Q: What does ML-r²SCAN+rVV10 with HSE06 band edges give for dinickel silicide (101) (Pnma) deposited on antimony trisulfide (100) (Pnma) (remark: this method failed a lab check)?
A: The n-type Schottky barrier height is 0.78 eV.

Q: What does ML-r²SCAN+rVV10 with HSE06 band edges give for P6/mmm CoSn(10-10) on P-421m BaTe3(100) (remark: this method failed a lab check)?
A: The n-type Schottky barrier height is 0.77 eV.